Estimated by a model fitted to DFT

hexagonal gallium nitride, Cl–As defect pair (Cl_{N}–As_{Ga}) | ML-estimated HSE (remark: shallow levels aren't counted) | transition level above valence band (+2/0) 2.91 eV
alpha-quartz silica [No. 154], Cd–C defect pair (Cd_{Si}–C_{O}) | surrogate HSE (remark: shallow levels aren't counted) | transition level above valence band (+1/0) 3.61 eV
w-aluminum nitride, O–In defect pair (O_{i}–In_{Al}) | ML-estimated HSE (remark: shallow levels aren't counted) | transition level above valence band (0/-2) 2.98 eV
monoclinic hafnium oxide, O–vacancy defect pair (O_{i}–V_{Hf}) | estimated HSE (remark: shallow levels aren't counted) | transition level above valence band (-2/-4) 2.47 eV
diamond cubic silicon, Si–C defect pair (Si_{i}–C_{Si}) | ML-estimated HSE (remark: shallow levels aren't counted) | transition level above valence band (0/-1) 1.02 eV
fluorite calcium fluoride, Zr–In defect pair (Zr_{Ca}–In_{Ca}) | ML-HSE (remark: shallow levels aren't counted) | transition level above valence band (+1/0) 7.57 eV
MgO [Fm-3m], C on Mg's site next to N on O's site | ML-estimated HSE (remark: shallow levels aren't counted) | transition level above valence band (-1/-3) 6.27 eV
InGaZnO4 (IGZO) [No. 10], Ta–Sb defect pair (Ta_{In}–Sb_{Zn}), an ordered alloy | ML-estimated HSE (remark: shallow levels aren't counted) | transition level above valence band (+3/+2) 2.91 eV
zinc-blende CdTe [F-43m], Na on Cd's site next to interstitial Ni | estimated HSE (remark: shallow levels aren't counted) | transition level above valence band (0/-1) 0.88 eV
2H-tungsten diselenide [No. 194], Cd–C defect pair (Cd_{W}–C_{Se}) | surrogate HSE (remark: shallow levels aren't counted) | transition level above valence band (-1/-2) 0.83 eV
rutile titanium dioxide, S–Nb defect pair (S_{O}–Nb_{Ti}) | ML-HSE (remark: shallow levels aren't counted) | transition level above valence band (+1/0) 3.09 eV
monoclinic zirconia [No. 14], Cl–La defect pair (Cl_{i}–La_{Zr}) | surrogate HSE (remark: shallow levels aren't counted) | transition level above valence band (+2/+1) 0.56 eV
alpha-alumina [No. 167], Cu–Se defect pair (Cu_{i}–Se_{O}) | ML-estimated HSE (remark: shallow levels aren't counted) | transition level above valence band (+4/+3) 0.51 eV
4H-silicon carbide, Sc–O defect pair (Sc_{C}–O_{C}) | ML-estimated HSE (remark: shallow levels aren't counted) | transition level above valence band (+3/+2) 0.33 eV
2H-molybdenum disulfide, Ni–La defect pair (Ni_{i}–La_{Mo}) | surrogate HSE (remark: shallow levels aren't counted) | transition level above valence band (0/-1) 1.11 eV
β-silicon nitride [No. 176], Si–Lu defect pair (Si_{N}–Lu_{Si}) | surrogate HSE (remark: shallow levels aren't counted) | transition level above valence band (0/-2) 3.94 eV
sinoite (disilicon dinitride oxide), F–Re defect pair (F_{i}–Re_{Si}) | ML-predicted HSE (remark: shallow levels aren't counted) | transition level above valence band (+2/+1) 0.9 eV
zinc-blende GaAs [F-43m], Ga on As's site next to interstitial vanadium (V, which isn't a vacancy) | estimated HSE (remark: shallow levels aren't counted) | transition level above valence band (+1/0) 0.37 eV
HfZrO4 [Pc], Li on Zr's site next to interstitial Hf, an ordered alloy | surrogate HSE (remark: shallow levels aren't counted) | transition level above valence band (0/-1) 4.57 eV
alpha-quartz germanium dioxide [No. 152], Te–Mn defect pair (Te_{O}–Mn_{Ge}) | ML-estimated HSE (remark: shallow levels aren't counted) | transition level above valence band (+1/0) 2.59 eV
β-gallium oxide, N–C defect pair (N_{O}–C_{Ga}) | estimated HSE (remark: shallow levels aren't counted) | transition level above valence band (+2/+1) 1.79 eV
h-BN [P63/mmc], F on N's site next to Sn on B's site | ML-predicted HSE (remark: shallow levels aren't counted) | transition level above valence band (+1/0) 3.91 eV
zinc-blende ZnS, K–H defect pair (K_{i}–H_{i}) | surrogate HSE (remark: shallow levels aren't counted) | transition level above valence band (+2/0) 1.63 eV
diamond-cubic germanium [No. 227], K–Cl defect pair (K_{i}–Cl_{Ge}) | estimated HSE (remark: shallow levels aren't counted) | transition level above valence band (+1/0) 0.42 eV